Estimates, from a fitted model

Columns: ML-estimated band gap [eV]; ML-estimated ΔH_f [eV/atom]; ML-estimated mean atomic volume [Å³]; ML-estimated heat conductivity [W/(m K)]
CuIn0.1Al0.9Se2: 2.43, -0.75, 22, 2.4
CuCF2O: 3.24, -1.42, 12.6, 1.3
NbSe2F: 1.06, -1.54, 21, 2.5
SrLi4(NO3)2: 3.14, -1.59, 11.2, 1.6
Cd(ErTe2)2: 1.17, -1.24, 33, 1.2
LiBr0.21Cl0.79: 8.28, -2.06, 18.2, 1.9
P-31c Ge2Se3: 1.82, -0.32, 25, 1.8
CdHg3H4S2: 2.19, -0.10, 17.8, 0.75
SrCeCuS3 (Pnma, No. 62): 1.88, -1.95, 23, 1.2
Co2SiSe4: 1.03, -0.46, 19.2, 2.1
K0.7Rb0.3AlSe2: 3.37, -1.36, 29, 1.0
RuS0.098O1.862: 0.81, -1.14, 10.4, 9
R-3 Nb6Tl2ZrI0.3Br17.7: 0.89, -1.14, 28, 0.8
Mg2.9Zr0.1ReH7: 2.70, -0.26, 9.7, 3.2
Pnma BaZrS1.85Se1.15: 1.59, -2.04, 26, 1.3
V2SO9: 2.35, -1.91, 13.0, 3.6